Output of a DFT surrogate for real and hypothetical materials (not calculations)

compound, symmetry, case, method, remark, result
Pd5Te4, I4/m, -, ML-r²SCAN, -, Drude plasma frequency 3.9 eV
C16H15N3O4, "P-1, triclinic", -, ML-r2SCAN+rVV10, -, m_h* 10 m_e
amorphous Sb11Te52Se37, -, -, an ML model of a learned potential, -, mass density 5.4 g/cm³
LaAl2CuO4Br2 (010) surface, "Cccm, orthorhombic", -, an ML model of the study of adsorption in HSE06+D4 (starting from r2SCAN's structures), -, CO adsorption energy (HSE06+D4) -0.6 eV
amorphous SiO2/HfO2 interface modified by a layer of cesium oxide, -, -, ML-r²SCAN, a learned potential made the glass; this method failed a lab check; the HfO2 is largely crystalline, shift in threshold voltage -2.19 V
melt-quenched amorphous Zn31.6Zr12.3O56.1, -, -, ML-r2SCAN+rVV10, a learned potential made the glass, formation energy E_f -2.3 eV/atom
NbVCo, "Amm2, orthorhombic", -, ML-r²SCAN, -, compression modulus 199 GPa
CaZnSn (100) surface, "F-43m, cubic", -, ML-r²SCAN, -, surface energy γ 0.8 J/m²
Ba2CdSe4, "I41/amd, tetragonal", -, ML-r2SCANh, without LO-TO splitting, maximum zone-center phonon frequency (no LO-TO splitting) 238 cm^-1
Zr2Co3Si (10-10) surface, "P63/mmc, hexagonal", -, ML-r²SCAN, -, electron work function 3.8 eV
PdIn2Se4 (10-11) surface, "R-3m, rhombohedral", -, ML-r2SCAN+rVV10, -, surface energy γ 0.4 J/m²
Ba2SrIn2As4, "P-1, triclinic", -, ML-r2SCAN+rVV10, -, modulus of rigidity 22 GPa
Ru3Fe2Si, "Immm, orthorhombic", -, ML-r²SCAN, -, ΔE_f -0.2 eV/atom
"CuAl2 contact on Si (110), with segregated Ir", -, -, ML-r²SCAN, -, specific interface energy γ_i 0.3 J/m²
Na5Pd2Tl5, "C2/m, monoclinic", -, ML-r²SCAN, -, estimated E_g 0.0 eV
P4/mmm TaRu (101)/Fd-3m ZnGa2O4 (100), -, -, ML-r2SCAN+rVV10, this method failed a lab check, W_sep 3.4 J/m²
melt-quenched amorphous Te22.8Al9.4Sr4O63.8, -, -, ML-r2SCAN with HSE06's shift, a learned potential made the glass; this method failed a lab check, estimated optical band gap (Tauc) 3.8 eV
metallic silver (Ag), "Fm-3m, cubic", dilute Ru dopant, ML-r²SCAN, -, solution energy relative to the elemental solute 2.0 eV
K2Rb4Be2O5, P42/mnm, interstitial Be, ML-r2SCAN with HSE06 band edges, further charges may be stable, transition level ε(+/0) measured from the VBM 3.4 eV
TiCo6O11, Cmcm, "(110) surface, from the bulk band edges", ML-r²SCAN, -, ionization energy 6.3 eV
Ba3In2Se6, "R3, rhombohedral", -, ML-r2SCAN+rVV10, -, estimated E_g 2.2 eV
gallium monophosphide (GaP), "P63mc, hexagonal", "(10-10) slab, from the bulk band edges", ML-r2SCAN+rVV10, -, ionization energy 5.4 eV
melt-quenched amorphous Mg19.5Si11.6La10.4O58.4, -, -, ML-r²SCAN, a learned potential made the glass, estimated band gap (tail states included) 4.2 eV
TiRuS3 (010) surface, "Pna21, orthorhombic", -, ML-r²SCAN, -, surface energy γ 0.9 J/m²